formula, method, remark, energy of formation [eV per atom]
amorphous Ta62Ti25Nb13 oxide, ML-r2SCAN+rVV10, a learned potential made the glass, -3.1